# Neural-network predictions for known or invented materials (not first-principles results)

[ML-r2SCAN] tetragonal GaIr2SnSr (P4/nmm, tetragonal): intraband plasma frequency = 3.83 eV
[ML-r2SCAN] orthorhombic LiO21Ra3Ta3Zr5(1 1 2) surface (Cmc2_1, orthorhombic): surface energy σ = 1.20 J/m2
[ML-r2SCAN+rVV10 with HSE06 band edges] ZnS(111)A [F-43m]/SrS2(100) [I4/mcm] interface: valence band offset of the film with respect to the substrate = -1.30 eV
[ML-HSE06 with spin–orbit coupling] Ge/In0.75Ga0.25As0.125P0.875 heterostructure, strained to InAs (001) (remark: this method failed a lab check): conduction band offset of the second layer with respect to the first layer = 0.35 eV
[ML-r2SCAN+rVV10] orthorhombic Sc2Se4Sr (Pnma, orthorhombic): estimated band-gap energy = 1.30 eV
[ML-r2SCAN+rVV10] NbRu(101) [P4/mmm]/ScAlN2(100) [Pmc2_1] [wurtzite (11-20)] (remark: this method failed a lab check): work of separation W_sep = 2.93 J/m2
[ML-r2SCAN+U] monoclinic BiCCaFO4 (C2/m, monoclinic): incompressibility = 82 GPa
[ML-r2SCAN+rVV10 with HSE06 band edges] C2/m Al2O3(100) on I-43m Li3NbO4(110): valence band offset of the film with respect to the substrate = 0.21 eV
[ML-r2SCAN with HSE06's shift] amorphous B69Mg15Ca16 oxide (remark: a learned potential made the glass; this method failed a lab check): estimated optical band gap E_g from the Tauc plot = 6.98 eV
[ML-r2SCAN+rVV10] monoclinic C4H4Se4O2Zn (P2_1/c, monoclinic): m_e* = 2.69 m_0
[ML-r2SCAN] Sc2Co4PdAl3 (R-3m): enthalpy of formation = -0.46 eV per atom
[an ML model of the study of adsorption in HSE06+D4 (starting from r2SCAN's structures)] tetragonal B14Sc3Ta2Y3(1 1 2) surface (I4mm, tetragonal): adsorption energy E_ads of CO calculated using HSE06 with the D4 dispersion correction = -2.91 eV
[ML-r2SCAN+rVV10] non-crystalline Sb28Al5Te67 (remark: a learned potential made the glass): modulus of elasticity = 20.9 GPa
[ML-r2SCAN] orthorhombic BeSe2Sr (Pca2_1, orthorhombic): enthalpy of formation = -1.54 eV per atom
[ML-r2SCAN] rhombohedral CaCoLu4O8 (R3m, rhombohedral), neutral O vacancy (V_O), O-rich conditions: formation energy E_f = 6.24 eV
[ML-r2SCAN] monoclinic BaO6TcTe(0 0 1) surface (C2/c, monoclinic): valence band maximum below the vacuum level = 2.68 eV
[ML-r2SCAN+rVV10 with HSE06 band edges] V(110) on SrF2(111) (fluorite type): n-type Schottky barrier height = 2.35 eV
[an ML model of a dielectric-dependent hybrid with spin–orbit coupling] PbZrxTi1−xO3 (x = 0.25)/SrZrxTi1−xO3 (x = 0.5) heterostructure, strained to SmScO3 (001) (remark: this method failed a lab check): conduction band offset of the second layer with respect to the first layer = 0.92 eV
[an ML model of the study of adsorption in HSE06+D4 (starting from r2SCAN's structures)] LaCu3 (Cmcm), (010) surface: HSE06+D4 adsorption energy of hydrogen = -0.76 eV
[ML-r2SCAN with HSE06 band edges] monoclinic NiO5Ti2 (C2/c, monoclinic), interstitial O (O_i), growth conditions most conducive to defect formation (remark: further charges may be stable): E_form (E_F at midgap) = 3.04 eV
[ML-r2SCAN with hybrid band edges] a-Ta0.8Nd0.2O2.3–monolayer WS2 interface (remark: a learned potential made the glass; this method failed a lab check; 4f levels left out): electron injection barrier = 1.10 eV
[ML-PBE0] rhombohedral CoCrO4 (R-3, rhombohedral): high-frequency dielectric constant = 4.22
[ML-HSE06] tetragonal Al2MoO6 (P4_2/mnm, tetragonal), Ni atom occupying a Mo lattice site (Ni_Mo) (remark: further charges may be stable): acceptor ionization energy (0/-1) = 0.33 eV
[ML-r2SCAN+rVV10] non-crystalline Nb0.94Si0.06O1.827N0.429 (remark: a learned potential made the glass): formation energy per atom = -2.55 eV per atom